Estimated by a model fitted to DFT

## film of MgPd(110) (Pm-3m) on Cr<sub>3</sub>C<sub>2</sub>(101) (Pnma)
estimated r2SCAN+rVV10 results
work of separation: 3 J/m²

## Pm-3n V3Sn(111) on R-3m RbTmS2(0001)
estimated r2SCAN+rVV10 results
remark: this method failed a lab check: work of separation
work of separation: 0.4 J/m²

## RuAl(110)/wurtzite-type ZnO(11−20) interface
estimated r2SCAN+rVV10 results
remark: this method failed a lab check: a work of adhesion's change between two substrates
work of separation: 1.8 J/m²

## film of W<sub>2</sub>B(001) (I4/mcm) on Ca<sub>2</sub>ZnN<sub>2</sub>(001) (I4/mmm)
estimated r2SCAN+rVV10 results
remark: this method failed a lab check: work of separation
work of separation: 2.4 J/m²

## Pm-3m LaCd(100) on I4/mcm Nb5Ge3(110)
estimated r2SCAN+rVV10 results
work of separation: 2.7 J/m²

## film of V<sub>2</sub>C(010) (Pbcn) on Ag(100) (Fm-3m)
estimated r2SCAN+rVV10 results
work of separation: 2.4 J/m²

## P4/nmm HfSiS(001) on Fm-3m TaC(100)
estimated r2SCAN+rVV10 results
work of separation: 0.8 J/m²

## film of NbGa<sub>3</sub>(112) (I4/mmm) on ScAl<sub>3</sub>(110) (Pm-3m)
estimated r2SCAN+rVV10 results
work of separation: 2.5 J/m²

## Fm-3m InTe(100) on Fm-3m GeTe(111)
estimated r2SCAN+rVV10 results
remark: this method failed a lab check: work of separation
work of separation: 0.5 J/m²

## film of NdSb(100) (Fm-3m) on Ag<sub>2</sub>SiO<sub>3</sub>(001) (P2<sub>1</sub>2<sub>1</sub>2<sub>1</sub>)
estimated r2SCAN+rVV10 results
remark: this method failed a lab check: work of separation
work of separation: 2 J/m²

## film of OsP<sub>2</sub>(001) (Pnnm) on Sr<sub>3</sub>As<sub>4</sub>(010) (Fdd2)
estimated r2SCAN+rVV10 results
work of separation: 1.6 J/m²

## film of Ta<sub>2</sub>Si(112) (I4/mcm) on Cd(0001) (P6<sub>3</sub>/mmc)
estimated r2SCAN+rVV10 results
work of separation: 2.1 J/m²

## CoAl(110)/FeB-type ZrSi(210) interface
estimated r2SCAN+rVV10 results
remark: this method has passed no lab check, and failed one on pairs that react
work of separation: 3.2 J/m²

## film of RuSi(110) (P2<sub>1</sub>3) on Ca<sub>2</sub>SnO<sub>4</sub>(101) (Pbam)
estimated r2SCAN+rVV10 results
work of separation: 1.8 J/m²

## film of ThN(111) (Fm-3m) on InSb(110) (F-43m)
estimated r2SCAN+rVV10 results
remark: this method failed a lab check: work of separation
work of separation: 2 J/m²

## film of CuAu(110) (P4/mmm) on CrB(010) (Cmcm)
estimated r2SCAN+rVV10 results
work of separation: 3.2 J/m²

## film of Ag(111) (Fm-3m) on MgBe<sub>2</sub>N<sub>2</sub>(10-11) (P-3m1)
estimated r2SCAN+rVV10 results
remark: this method failed a lab check: work of separation
work of separation: 0.7 J/m²

## Pm-3m HfIr3(111) on R-3c AlF3(0001)
estimated r2SCAN+rVV10 results
remark: this method failed a lab check: work of separation
work of separation: 1.3 J/m²

## Pnma Cs2S(001) on R-3m CdCN2(01-12)
estimated r2SCAN+rVV10 results
work of separation: 0.5 J/m²

## film of HfW<sub>2</sub>(111) (Fd-3m) on V<sub>2</sub>AlC(0001) (P6<sub>3</sub>/mmc)
estimated r2SCAN+rVV10 results
work of separation: 5.7 J/m²

## film of VNi<sub>3</sub>(112) (I4/mmm) on Al<sub>2</sub>O<sub>3</sub>(0001) (R-3c)
estimated r2SCAN+rVV10 results
remark: this method failed a lab check: work of separation
work of separation: 2 J/m²

## film of Cu<sub>2</sub>O(111) (Pn-3m) on ZrSiO<sub>4</sub>(100) (I4<sub>1</sub>/amd)
estimated r2SCAN+rVV10 results
work of separation: 1 J/m²

## Fm-3m InTe(110) on P63/mmc Mo2GaC(0001)
estimated r2SCAN+rVV10 results
work of separation: 2.8 J/m²

## film of LaSn<sub>3</sub>(111) (Pm-3m) on KYS<sub>2</sub>(0001) (R-3m)
estimated r2SCAN+rVV10 results
remark: this method failed a lab check: work of separation
work of separation: 0.2 J/m²

## film of Mo<sub>3</sub>Al<sub>2</sub>C(100) (P4<sub>1</sub>32) on MgO(100) (Fm-3m)
estimated r2SCAN+rVV10 results
remark: this method failed a lab check: work of separation
work of separation: 1.5 J/m²

## film of ZrN(100) (Fm-3m) on PtSn<sub>2</sub>(111) (Fm-3m)
estimated r2SCAN+rVV10 results
work of separation: 1.4 J/m²

## film of YPt<sub>3</sub>(100) (Pm-3m) on K<sub>2</sub>Te(111) (Fm-3m)
estimated r2SCAN+rVV10 results
remark: this method failed a lab check: work of separation
work of separation: 1.1 J/m²

## film of Th<sub>2</sub>N<sub>2</sub>Te(101) (I4/mmm) on Bi<sub>2</sub>Se<sub>3</sub>(0001) (R-3m)
estimated r2SCAN+rVV10 results
work of separation: 0.6 J/m²

## Ca(001) on SiO2(110) (rutile structure)
estimated r2SCAN+rVV10 results
remark: this method failed a lab check: a work of adhesion's change between two substrates
work of separation: 1.4 J/m²

## P-3m1 TiTe2(0001) on Cmcm TaB(010)
estimated r2SCAN+rVV10 results
work of separation: 2.2 J/m²

## film of Co(10-11) (P6<sub>3</sub>/mmc) on YMg(111) (Pm-3m)
estimated r2SCAN+rVV10 results
work of separation: 3 J/m²

## Ca(001)/molybdenum disilicide-type WSi<sub>2</sub>(101) interface
estimated r2SCAN+rVV10 results
remark: this method has passed no lab check, and failed one on pairs that react
work of separation: 2.3 J/m²